Surrogate-model predictions for known or invented materials (not simulated directly):

1. Zr3BC (Cmcm), (130) surface: an ML model of the study of adsorption in HSE06 (starting from r²SCAN's structures) adsorption energy of H by HSE06 -1.51 eV
2. HfFe3 (P3m1), (10-10) surface: ML-r²SCAN adsorption energy of H2O by r2SCAN -0.99 eV
3. C36H34N2 (P-1), (1-11) face: ML-RPBE adsorption energy of CO by RPBE -0.02 eV
4. Ir5NbSn2 (I4/mmm), (116) face: ML-r²SCAN adsorption energy of Cl by r2SCAN -1.68 eV
5. BBeCo (P2_1/m), (001) face: ML-r²SCAN adsorption energy of N by r2SCAN -1.02 eV
6. Al9CaRh2 (I4_1/amd), (001) face: an ML model of the study of adsorption in HSE06 (starting from r²SCAN+rVV10's structures) adsorption energy of O by HSE06 -1.85 eV
7. Fe11SiY (Pmma), (001) face: an ML model of the study of adsorption in HSE06+D4 (starting from r²SCAN+rVV10's structures) adsorption energy of O by HSE06+D4 -1.79 eV
8. Tb5O2S2 (R-3m), (11-23) surface: an ML model of the study of adsorption in HSE06 (starting from r²SCAN's structures) adsorption energy of OH by HSE06 -2.56 eV
9. diniobium carbide (Pbcn), (111) face: ML-r²SCAN adsorption energy of H by r2SCAN -1.28 eV
10. Al4Mg8N7S (P-3m1), (0001) face: ML-RPBE adsorption energy of N by RPBE -0.14 eV
11. AgAl2Zn3 (Pmc2_1), (021) face: ML-r²SCAN adsorption energy of O by r2SCAN -1.33 eV
12. CuGeHfP (P4/nmm), (112) face: ML-RPBE adsorption energy of Cl by RPBE -1.80 eV
13. Zr6Si5Sr (C2/m), (131) surface: an ML model of the study of adsorption in HSE06+D4 (starting from r²SCAN's structures) adsorption energy of H by HSE06+D4 -1.14 eV
14. MgPd4Rh (F-43m), (110) surface: ML-r²SCAN adsorption energy of H by r2SCAN -0.69 eV
15. SmMo6S8 (R-3), (0001) surface: ML-RPBE adsorption energy of H by RPBE 0.14 eV
16. Ge2Sr2Ta (Cmmm), (010) face: an ML model of the study of adsorption in HSE06+D4 (starting from r²SCAN's structures) adsorption energy of O by HSE06+D4 -1.33 eV